Machine-learning estimates, not calculations

A complex of Be in place of one Al atom and an O_i interstitial in corundum (Al2O3) was studied in ML-predicted HSE06, where its complex binding energy for total charge -3 equals -0.44 eV.
Within surrogate HSE06, interstitial Na paired with an O interstitial in cubic BAs is found to have a binding energy (attraction positive) for Na_i(+1) + O_i(0) → Na_i–O_i(+1) of 0.43 eV.
Zn on interstitial sites carrying total charge +2 in diamond was studied in ML-estimated r2SCAN, where its kinetic barrier to long-range diffusion equals 0.88 eV.
Interstitial lithium beside sodium on the gallium site in zinc-blende GaAs was studied in estimated HSE06, where its binding energy (positive if they attract) (Fermi level at the conduction band's bottom) equals 0.83 eV.
Within ML-r2SCAN, mobile interstitial Br, q = -1 in SnO2 (rutile) is found to have a diffusion barrier of 0.36 eV.
Within surrogate HSE06, Fe replacing a Ga atom paired with I at an O site in monoclinic Ga2O3 is found to have a neutral-state association energy of 1.25 eV.
Within estimated HSE06, the V_O defect in the first coordination shell of Cu occupying one Hf site in monoclinic HfO2 (remark: shallow levels aren't counted) is found to have a E(+2/+1) − E_VBM of 0.45 eV.
Within ML-estimated r2SCAN, Hf_Cd–V_Cd pair in charge state -2 in zinc-blende CdTe is found to have a long-range migration barrier of 1.43 eV.